1. Sr₉Bi₃SbAs₂ (Fmmm): ML-r2SCAN meta-GGA r2SCAN high-frequency relative permittivity 9